Calculated results with some random noise added

We ran approximate DFT-HSE06 on a complex of a magnesium dopant on a silicon site and an aluminum dopant on a silicon site (MgSi–AlSi) in quartz (silicon(IV) oxide) (P3<sub>2</sub>21, #154) (remark: the host may rearrange around Al_Si–Mg_Si(0)) and found that its acceptor level (1−/0) below E<sub>c</sub> is 5.1 eV.
We ran approximate DFT-HSE06 on a complex of a magnesium dopant on a hafnium site and an indium dopant on a hafnium site (MgHf–InHf) in monoclinic hafnium dioxide (P2<sub>1</sub>/c, #14) (remark: the host may rearrange around In_Hf–Mg_Hf(+2); the host may rearrange around In_Hf–Mg_Hf(+1)) and found that its double donor level (1+/2+) above E<sub>v</sub> is 0.17 eV.
When a complex of a phosphorus dopant on a silicon site and a magnesium dopant on a silicon site (PSi–MgSi) in 4H-carborundum (P6<sub>3</sub>mc, #186) is calculated with approximate DFT-HSE06, the binding energy E<sub>b</sub> ((Mg<sub>Si</sub>–P<sub>Si</sub>)<sup>0</sup> from Mg<sub>Si</sub><sup>1-</sup> + P<sub>Si</sub><sup>1+</sup>, > 0 is attractive) is 0.41 eV.
When a complex of a nitrogen dopant on an oxygen site and a lanthanum dopant on a zirconium site (NO–LaZr) in zircon-type ZrSiO<sub>4</sub> is calculated with approximate DFT-HSE06 (remark: La_Zr–N_O(+3) may not be converged; the host may rearrange around La_Zr–N_O(+3); the host may rearrange around N_O(+4)), the binding energy E<sub>b</sub> ((La<sub>Zr</sub>–N<sub>O</sub>)<sup>3+</sup> from La<sub>Zr</sub><sup>1-</sup> + N<sub>O</sub><sup>4+</sup>, > 0 is attractive) is 1.47 eV.
We ran approximate DFT-r2SCAN on Se migration by the vacancy mechanism in Si (Fd-3m) (diamond-cubic, on Si's site, paired with a vacancy of Si, charge +1, unpaired electrons: 1) (remark: The lowest form's or the saddle's largest moves, in the smaller cell and then in HSE06, add up to over 0.8 Å, so HSE06's value is less sure) and found that its three-dimensional migration energy is 2.32 eV.
When a complex of a hydrogen interstitial and an aluminum dopant on a zinc site (H<sub>i</sub>–Al<sub>Zn</sub>) in sphalerite zinc monoselenide is calculated with approximate DFT-HSE06, the binding energy E<sub>b</sub> ((Al<sub>Zn</sub>–H<sub>i</sub>)<sup>0</sup> from Al<sub>Zn</sub><sup>1+</sup> + H<sub>i</sub><sup>1-</sup>, > 0 is attractive) is 1.16 eV.
When Mg on C's site next to S on C's site in C (Fd-3m) is calculated with approximate DFT-HSE06, the binding energy E<sub>b</sub> ((Mg<sub>C</sub>–S<sub>C</sub>)<sup>2+</sup> from Mg<sub>C</sub><sup>0</sup> + S<sub>C</sub><sup>2+</sup>, > 0 is attractive) is 1.8 eV.
We ran approximate DFT-HSE06 on a complex of a nitrogen vacancy and an oxygen dopant on a nitrogen site (VN–ON) in 2H-aluminium nitride and found that its binding energy E<sub>b</sub> (Fermi level in the middle of the gap, > 0 is attractive) is -0.33 eV.
We ran approximate DFT-HSE06 on a complex of a hafnium vacancy and a tantalum dopant on a hafnium site (VHf–TaHf) in hafnium zirconate (Pc, #7) (ordered alloy phase) (remark: v_Hf can rearrange into a lower defect) and found that its binding energy E<sub>b</sub> ((Ta<sub>Hf</sub>–V<sub>Hf</sub>)<sup>1-</sup> from Ta<sub>Hf</sub><sup>1+</sup> + V<sub>Hf</sub><sup>2-</sup>, > 0 is attractive) is 0.69 eV.
When a nitrogen dopant on an oxygen site (NO) in tetragonal rutile tin(IV) oxide is calculated with approximate DFT-HSE06 (remark: N_O(+5) can rearrange into a lower defect; N_O(+5) may not be converged; N_O(+4) may not be converged; the host may rearrange around N_O(+4); the host may rearrange around N_O(+5)), the transition level (4+/5+) above E<sub>v</sub> is 0.58 eV.
When diffusion of interstitial cobalt in diamond-cubic germanium (q=+1, unpaired electrons: 2) is calculated with approximate DFT-HSE06 (remark: The search reached its limit of time before it had tried every likely hop, so a lower path is likelier than usual), the three-dimensional migration energy is 0.5 eV.
When a complex of a gallium vacancy and a zinc dopant on a gallium site (VGa–ZnGa) in hexagonal gallium mononitride is calculated with approximate DFT-HSE06 (remark: Zn_Ga–v_Ga(+1) can rearrange into a lower defect; the host may rearrange around Zn_Ga–v_Ga(+1); Zn_Ga–v_Ga(0) can rearrange into a lower defect; the host may rearrange around Zn_Ga–v_Ga(0); Zn_Ga–v_Ga can rearrange into a lower defect), the donor level (0/1+) above E<sub>v</sub> is 1.31 eV.
When B on Si's site next to a vacancy of N in β-Si3N4 (P63/m) is calculated with approximate DFT-HSE06, the binding energy E<sub>b</sub> (Fermi level at the valence band maximum, > 0 is attractive) is 3.27 eV.
We ran approximate DFT-r2SCAN on diffusion of interstitial cobalt in zinc-blende gallium monophosphide (q=+1, unpaired electrons: 2) and found that its three-dimensional migration energy is 0.47 eV.
We ran approximate DFT-HSE06 on a complex of an indium dopant on a tin site and a fluorine dopant on an oxygen site (InSn–FO) in alpha-tin(II) oxide and found that its binding energy E<sub>b</sub> (neutral defects, > 0 is attractive) is 0.99 eV.
We ran approximate DFT-HSE06 on a complex of a scandium dopant on a zirconium site and a chlorine dopant on an oxygen site (ScZr–ClO) in baddeleyite (zirconium oxide) and found that its binding energy E<sub>b</sub> (neutral defects, > 0 is attractive) is 5.11 eV.